Machine-learning estimates, not calculations

Ba4As2O(110)/SrCuAs(11-20) by ML-r²SCAN+rVV10 → ideal work of separation 0.83 J m⁻²
NbSe2(0001)/Ti(10-11) by ML-r²SCAN+rVV10 → ideal work of separation 2.96 J m⁻²
Na(100)/B13C2(01-15) by ML-r²SCAN+rVV10 → ideal work of separation 1.96 J m⁻²
SrNbO3(010)/MgAu(111) by ML-r²SCAN+rVV10 → ideal work of separation 1.7 J m⁻²
P-4m2 AlInAs2(001) [zincblende (100)] on F-43m InAs(110) by ML-r²SCAN+rVV10 → ideal work of separation 0.65 J m⁻²
Zr(0001)–MgAl2O4(001) interface by ML-r²SCAN+rVV10 (remark: this method failed a lab check: a work of adhesion's change between two substrates) → ideal work of separation 1.39 J m⁻²
Ta6S(10-1)/LaNi2(110) by ML-r²SCAN+rVV10 → ideal work of separation 3.56 J m⁻²
Ru2Si(001)/YTaO4(001) by ML-r²SCAN+rVV10 (remark: this method failed a lab check: work of separation) → ideal work of separation 1.15 J m⁻²
Cu(111)–LaInO3(010) interface by ML-r²SCAN+rVV10 (remark: this method failed a lab check: a work of adhesion's change between two substrates) → ideal work of separation 2 J m⁻²
Fd-3m LuIr2(111) on Fd-3m NdPt2(111) by ML-r²SCAN+rVV10 → ideal work of separation 4.72 J m⁻²
Pnnm FeP2(010) on Pbcn CaNb2O6(010) by ML-r²SCAN+rVV10 → ideal work of separation 1 J m⁻²
Nb5N6(0001)/NdZn(100) by ML-r²SCAN+rVV10 → ideal work of separation 3.07 J m⁻²
TiRu(111)/Zr3Al3C5(0001) by ML-r²SCAN+rVV10 → ideal work of separation 3.37 J m⁻²
P63/mmc Hf(0001) on Fm-3m K2SiF6(111) by ML-r²SCAN+rVV10 (remark: this method failed a lab check: work of separation) → ideal work of separation 0.42 J m⁻²
Pd2Si(10-10)/NbGa3(101) by ML-r²SCAN+rVV10 → ideal work of separation 3.12 J m⁻²
SrTl(100)/α-W(110) by ML-r²SCAN+rVV10 → ideal work of separation 2.6 J m⁻²
Mo3Si(110)/PdGe(111) by ML-r²SCAN+rVV10 → ideal work of separation 3.85 J m⁻²
Im-3m W(100) on P6/mmm TiB2(0001) by ML-r²SCAN+rVV10 → ideal work of separation 6.11 J m⁻²
cubic CdSe(100)/BaHCl(001) by ML-r²SCAN+rVV10 → ideal work of separation 0.55 J m⁻²
TiSi2(001) (Fddd)/Y5Ge3(0001) by ML-r²SCAN+rVV10 → ideal work of separation 2.73 J m⁻²
SrRuO3(010)/Cu2SnS3(010) by ML-r²SCAN+rVV10 (remark: this method failed a lab check: work of separation) → ideal work of separation 1.15 J m⁻²
Hf2Si(101)/Cu2MgSiSe4(010) by ML-r²SCAN+rVV10 (remark: this method failed a lab check: work of separation) → ideal work of separation 1.94 J m⁻²
Ba2MgWO6(100)/Sr3Sn2O7(100) by ML-r²SCAN+rVV10 → ideal work of separation 2.68 J m⁻²
Hf(0001)/VRh3(111) by ML-r²SCAN+rVV10 → ideal work of separation 5.31 J m⁻²